Machine-learning estimates, not calculations

Formula & Method & Remark & W$_{sep}$ [J/m^2] \\
\hline
SiTe$_{2}$(0001) [P-3m1] on top of In(101) [I4/mmm] & estimated r2SCAN+rVV10 & - & 0.72 \\
Rh(110) [Fm-3m] on top of Ta$_{5}$B$_{6}$(010) [Cmmm] & estimated r2SCAN+rVV10 & - & 5.65 \\
Ag$_{3}$PS$_{4}$(100) [Pmn2$_{1}$] on top of SnO$_{2}$(100) [P4$_{2}$/mnm] & estimated r2SCAN+rVV10 & - & 0.43 \\
P6/mmm HfB2(10-11) on Fm-3m K2Se(110) & estimated r2SCAN+rVV10 & this method failed a lab check: work of separation & 0.92 \\
MgWO$_{4}$(110) [P2/c] on top of AgCoO$_{2}$(0001) [P6$_{3}$/mmc] & estimated r2SCAN+rVV10 & - & 0.86 \\
Y$_{4}$C$_{5}$(010) [Pbam] on top of MoTe$_{2}$(001) [P2$_{1}$/m] & estimated r2SCAN+rVV10 & - & 1.58 \\
NdZn(111) [Pm-3m] on top of TaB$_{2}$(10-11) [P6/mmm] & estimated r2SCAN+rVV10 & - & 2.63 \\
HfTe$_{2}$(0001) [P-3m1] on top of Ag$_{2}$F(10-10) [P-3m1] & estimated r2SCAN+rVV10 & - & 0.66 \\
Pm-3m ScPd3(111) on I-42m Cu2HgGeS4(103) & estimated r2SCAN+rVV10 & this method failed a lab check: work of separation & 1.78 \\
CoGa$_{3}$(001) [P4$_{2}$/mnm] on top of FeAl$_{3}$Si$_{2}$(100) [Pbcn] & estimated r2SCAN+rVV10 & - & 2.67 \\
ZrPtGe(001) [Pnma] on top of ThIr$_{5}$(10-10) [P6/mmm] & estimated r2SCAN+rVV10 & - & 3.92 \\
Ag$_{2}$BaGeS$_{4}$(001) [I-42m] on top of SrZrN$_{2}$(10-14) [R-3m] & estimated r2SCAN+rVV10 & - & 0.75 \\